Neural-network predictions for real and hypothetical materials:

PbCo7F16 (space group I422), (112) surface
functional: ML-r2SCAN+U
predicted surface bandgap E_g: 2.78 eV

Al2AmSi2O8 (space group P21), at 300 K
functional: ML-r2SCAN meta-GGA
median group velocity v_g of the heat carriers: 2.63 km/s

CdErKTe3 (space group Cmcm)
functional: ML-r2SCAN+rVV10
lattice vibrational free energy at 600 K: -245 meV/atom

BaCuInS3 (space group Cmcm)
functional: ML-r2SCAN meta-GGA
predicted slope of E_g versus the natural logarithm of volume: -4.26 eV

Br5IRb6 (space group C2/m)
functional: ML-r2SCAN+rVV10
E_coh (SOC): 3.00 eV atom⁻¹

Al4La3Si6 (space group P-3m1)
functional: ML-r2SCAN meta-GGA
reflectance at a wavelength of 550 nm: 45.6 %

AsInS4 (space group P222)
functional: ML-r2SCAN+rVV10
predicted direct gap E_g^dir: 2.12 eV

Ni5Pa2TaTh2 (space group Ima2)
functional: ML-r2SCAN meta-GGA
largest principal plasma frequency: 2.93 eV

Pd6SnTe2 (space group I4mm)
functional: ML-r2SCAN meta-GGA
13 component of the elastic stiffness tensor in Voigt notation: 92 GPa

Ir4Mn2O12Zr (space group P4/nbm)
functional: ML-r2SCAN+U
maximum integrated spin magnetization within an atomic sphere: 4.00 μ_B

AgFe3InSr (space group P-6m2)
functional: ML-r2SCAN meta-GGA
interband contribution to ε_2 at 1.5 eV: 19.1

Sn7Zn (space group P4/mmm)
functional: ML-r2SCAN meta-GGA
Young's modulus: 36.2 GPa

NiTlTe4 (space group C2/m)
functional: ML-r2SCAN+rVV10
remark: probably metallic, and in good metals electrons carry most of the heat
minimum lattice thermal conductivity κ_min: 0.335 W m-1 K-1

melt-quenched amorphous 63HfO2·24Sc2O3·13La2O3
functional: ML-r2SCAN with HSE06's shift
remark: a learned potential made the glass; this method failed a lab check
index of refraction at 633 nm: 2.079

Ga2Hf2Pt3 (space group R-3m)
functional: ML-r2SCAN meta-GGA
12 component of the elastic stiffness tensor in Voigt notation: 147 GPa

BaNP (space group C2)
functional: ML-r2SCAN meta-GGA
lattice vibrational free energy at 100 K: 46.1 meV/atom

Cl10In7 (space group R32)
functional: ML-r2SCAN+rVV10 and r2SCAN
total infrared intensity: 2961 km/mol

Hf2N3O2Ta (space group Cmcm)
functional: ML-r2SCAN shifted to the HSE06 gap
birefringence value (Δn) at λ = 589 nm: 0.29

AgInTiZn (space group P4mm)
functional: ML-r2SCAN meta-GGA
smallest principal Drude plasma energy ħω_p: 3.36 eV

Ca4Ni5Sm (space group P4/mmm)
functional: ML-r2SCAN meta-GGA
avg. Im ε_inter for λ from 800 to 2500 nm: 37.0

CoHfTaO6 (space group P42nm)
functional: ML-r2SCAN+U
effective mass of holes in the c direction: 4.1 m_e

Cu4Nd9Rh8 (space group Fm-3m)
functional: ML-r2SCAN+rVV10
mean atomic volume: 20.7 Å³/atom

CaN2Sc4Sn (space group P-6m2)
functional: ML-r2SCAN meta-GGA
interband contribution to ε_2 at 3 eV: 7.34

BaIn4LaSr2 (space group P-3)
functional: ML-r2SCAN meta-GGA
solar absorptance of an opaque sample: 39.1 %

AsBa14Mg8NaP14 (space group R3m)
functional: ML-r2SCAN+rVV10 and r2SCAN
h⁺ polaron binding energy: 51 meV

BaO8SnV2 (space group C2/m)
functional: ML-r2SCAN+SOC
linear spin-splitting coefficient of the conduction band: 0.0000 eV Å

CuPtO2 (space group R-3m)
functional: ML-r2SCAN+U
lattice vibrational free energy at 100 K: 61.1 meV/atom

SrTiSiO5 (space group C2/c)
functional: ML-r2SCAN meta-GGA
cohesive energy of the solid: 6.50 eV atom⁻¹

CsKP3Zr (space group C2/c)
functional: ML-r2SCAN+rVV10
density of states effective mass of holes: 2.32 m_e

Sc5Ni4Cu (space group P4/mmm)
functional: ML-r2SCAN meta-GGA
product of electrical resistivity ρ and carrier mean free path λ: 8.5 ×10⁻¹⁶ Ω m²

Ag2CdSeSnTe3 (space group Cm)
functional: ML-r2SCAN+rVV10
width of the largest phonon bandgap: 16 1/cm

O6RuSiTi (space group P-31c), T = 300 K
functional: ML-r2SCAN meta-GGA
wavenumber below which vibrational modes carry 50% of the heat current: 97 1/cm